Task: estimate the ML-r²SCAN result for LaPt₅As₃ (No. 63).
Answer: interband imaginary permittivity ε″ at 0.75 eV 37.5

Task: estimate the ML-r²SCAN result for La₇Nb (No. 225).
Answer: interband imaginary permittivity ε″ at 0.75 eV 78

Task: estimate the ML-r²SCAN result for Ca2ZrZn3GaIr (P3m1).
Answer: interband imaginary permittivity ε″ at 0.75 eV 39.5

Task: estimate the ML-r²SCAN result for ordered Cu₃Sb₂.₄As₃.₆MoAu₂ (No. 123).
Answer: interband imaginary permittivity ε″ at 0.75 eV 49.7

Task: estimate the ML-r²SCAN result for Fe₄Co₅Ge₂ (No. 115).
Answer: interband imaginary permittivity ε″ at 0.75 eV 19.9

Q: What does ML-r²SCAN+rVV10 give for Al₂Hf₅N₃ (No. 166)?
A: The interband imaginary permittivity ε″ at 0.75 eV is 35.1.

Task: estimate the ML-r²SCAN result for LaSr₂Al (No. 123).
Answer: interband imaginary permittivity ε″ at 0.75 eV 40.5

Task: estimate the ML-r²SCAN result for Be₃AlTi₄N₇ (No. 156).
Answer: interband imaginary permittivity ε″ at 0.75 eV 14.5

Task: estimate the ML-r²SCAN+rVV10 result for Sr₃Pd₄Mo₄ (No. 71).
Answer: interband imaginary permittivity ε″ at 0.75 eV 32.6

Q: What does ML-r²SCAN give for SrY₁₂MgIn₆Cu₅ (No. 107)?
A: The interband imaginary permittivity ε″ at 0.75 eV is 39.5.

Task: estimate the ML-r²SCAN result for WAg2Zn (P4/mmm).
Answer: interband imaginary permittivity ε″ at 0.75 eV 39.1

Q: What does ML-r²SCAN give for Fe3Os18Ru6PtW4 (P-3m1)?
A: The interband imaginary permittivity ε″ at 0.75 eV is 97.

Q: What does ML-r²SCAN give for Ti₂Rh₃Cd (No. 123)?
A: The interband imaginary permittivity ε″ at 0.75 eV is 40.6.

Task: estimate the ML-r²SCAN result for ordered Ba₂La₂Ta₀.₅Nb₀.₅Au₃ (No. 121).
Answer: interband imaginary permittivity ε″ at 0.75 eV 40.2

Q: What does ML-r²SCAN give for Ti₂Co₂Ni₂ZnIn (No. 12)?
A: The interband imaginary permittivity ε″ at 0.75 eV is 31.4.

Q: What does ML-r²SCAN give for TiTa₅Nb₆ (No. 97)?
A: The interband imaginary permittivity ε″ at 0.75 eV is 35.0.